According to ML-GW (G0W0 from HSE06), MgTe2O6 [P42/mnm] has an estimated E_gap of 3.01 eV.
According to ML-HSE, Al2SnS4 [Fddd] has an estimated E_gap of 2.72 eV.
According to ML-HSE, monoclinic InTa(VO4)2(SO4) [#9] has an estimated E_gap of 3.92 eV.
At the ML-HSE level, MgGeCu2O4 [C2/m] shows an estimated E_gap of 2.41 eV.